Note: every value here is a machine-learned estimate of the named method's result; none was calculated or measured. Some random noise has been added.

Estimated HSE06 hybrid DFT predicts the binding energy of the complex (neutral defects, positive = bound) for La on Si's site next to Se on Si's site in diamond cubic Si (Fd-3m) to be about 2.5 eV.
The best-site segregation energy that estimated r2SCAN meta-GGA assigns to the Ru2P (relaxed from COD 9009203)/Ge(111) heterointerface hosting the Nb_i defect (remark: an idealized interface) is -4.08 eV.
If you need the relaxed work of separation (cost per unit area of detaching the film, with the impurity on the more favourable face) for a layer of Ru(0001) on a substrate of TiSi2(010) (C54 type) with an amount of nitrogen equivalent to 0.85 ML sandwiched between them (remark: this method has passed no lab check, and failed one on pairs that react), estimated r²SCAN+rVV10 gives 1.8 J/m^2.
For Bi(0001) bonded to MoN-terminated δ-MoN-type MoN(11-20) with nitrogen at 1.86 monolayer coverage in between (remark: not checked against measurements), the estimated r2SCAN meta-GGA relaxed work of adhesion is 0.07 J/m^2.
Here the work of adhesion (energy per area to part the interface into relaxed surfaces, leaving the impurity where the energy is lower) for the Ir(111)/A-type sesquioxide-type La2O3(0001) stack with 11.2 atoms/nm² of fluorine between the layers (remark: not checked against measurements) is given by estimated r2SCAN meta-GGA as about 0.9 J/m^2.
The entry for the Al(001)/C49-type HfSi2(111) interface after the addition of 9.2e14 atoms/cm² of oxygen (remark: this method has passed no lab check, and failed one on pairs that react) records the estimated r²SCAN+rVV10 film-substrate work of separation (including relaxation, with the impurity remaining on the surface where it is more stable) as 1.10 J/m^2.
Modelling interstitial copper adjacent to silver replacing magnesium in B1 MgO with estimated HSE06 hybrid DFT, one finds that the pair binding energy (neutral defects, isolated defects minus complex) is about 5.8 eV.
Evaluating the binding energy of the complex (isolated defects minus complex) for neutral pair from neutral constituents for the (In_Ge–N_Ge) defect complex in zinc-blende Si0.5Ge0.5 (modeled as an ordered alloy) with estimated HSE06 hybrid DFT gives 1.1 eV.
Entry for a vacancy with four Zn on neighbouring lattice sites in diamond cubic silicon after capturing an extra palladium atom between lattice sites (remark: all defects neutral): estimated HSE06 hybrid DFT incremental interstitial binding energy = 2.2 eV.
Using estimated r2SCAN meta-GGA, we find that the segregation energy (final minus initial energy as the dopant leaves the semiconductor interior for the best interface site) for the zirconium interstitial at an interface site in the Bi (arsenic type)/Ge(001) stack (remark: an idealized interface) is about -0.8 eV.
For the Ga_Si substitutional defect located at the SiGe(001)/Ti5Si3 boundary (remark: an idealized interface), we find the estimated r2SCAN meta-GGA segregation energy (best interface site versus semiconductor bulk, negative values favour pile-up) to be -0.8 eV.
In estimated HSE06 hybrid DFT, the complex binding energy for neutral defects (energy cost of separating the pair) associated with Na on Zn's site next to Si on Zn's site in zinc-blende ZnSe (F-43m) is 2.87 eV.
